Values estimated by a neural network for real and hypothetical materials (not first-principles results):

At the ML-DFT-r2SCAN level, non-crystalline silicon strontium lanthanum oxynitride (Si0.64Sr0.18La0.18O1.603N0.084) (remark: a learned potential made the glass) shows a formation energy of -3.1 eV/atom.

According to ML-DFT-r2SCAN, non-crystalline gallium tantalum strontium oxynitride (Ga0.49Ta0.42Sr0.09O1.037N0.559) (remark: a learned potential made the glass) has a formation energy of -2.0 eV/atom.

According to ML-DFT-r2SCAN, non-crystalline magnesium aluminum oxynitride (Mg0.52Al0.48O0.659N0.387) (remark: a learned potential made the glass) has a formation energy of -2.2 eV/atom.

At the ML-DFT-r2SCAN level, non-crystalline Sr0.48Si0.36Ti0.16O1.52 (remark: a learned potential made the glass) shows a formation energy of -3.2 eV/atom.